## NiHfS3 (space group #148)
ML-r2SCAN+rVV10 results
conduction-band effective mass: 1.93 m_e

## Ba8Th3Mn2Sn3O24 (space group Pc)
ML-r2SCAN+U results
conduction-band effective mass: 6.7 m_e

## ZrSbSn (space group #139), (001) face
an ML model of the study of adsorption in HSE06 (starting from r2SCAN's structures) results
E_ads(H) from HSE06: -0.06 eV

## KFe2GeO5 (space group #6)
ML-r2SCAN+U and HSE06 results
static dielectric constant ε0: 10.9

## K3Rb21Sc8P16 (space group #72)
ML-r2SCAN+rVV10 results
formation enthalpy: -0.81 eV/atom

## TaNb2Ga9 (space group #166)
ML-DFT-r2SCAN results
modulus of rigidity (G): 74 GPa

## amorphous Cu54Ba46 oxynitride with 36% N
ML-r2SCAN with HSE06's shift results
remark: a learned potential made the glass; this method failed a lab check
estimated Tauc bandgap Eg: 2.61 eV

## B7AsO12 (space group P-1), temperature: 300
ML-DFT-r2SCAN results
r2SCAN-BTE orientationally averaged lattice thermal conductivity at 300 K in the isotopically pure limit: 2.07 W/(m·K)